ML estimates for possibly hypothetical materials

When P63/mmc Mg(0001) on C2/m AlWO4(20-1) is calculated with ML-r2SCAN+rVV10 with HSE06 band edges (remark: this method failed a lab check), the electron barrier is 0.30 eV.

We ran ML-r2SCAN+rVV10 with HSE06 band edges on a cubic MgCu2(100)/orthorhombic GdGaO3(001) stack (remark: this method failed a lab check; 4f levels left out) and found that its electron barrier is 2.19 eV.

When Fm-3m Pd(111) on P63/m Si3N4(10-10) is calculated with ML-r2SCAN+rVV10 with HSE06 band edges (remark: this method failed a lab check), the electron barrier is 4.22 eV.

When a cubic FeRh(110)/GaSe(0001) (P-6m2) stack is calculated with ML-r2SCAN+rVV10 with HSE06 band edges (remark: this method failed a lab check), the electron barrier is 0.54 eV.